Machine-learning estimates, not calculations

estimated r²SCAN+rVV10 run on cubic LaRu2(110)/γ-Sr2GeSe4(010) (remark: this method failed a lab check: work of separation) finished: interface separation energy = 1.4 J m⁻²
estimated r²SCAN+rVV10 run on orthorhombic SrSn(010)/cubic TiRu(111) finished: interface separation energy = 2 J m⁻²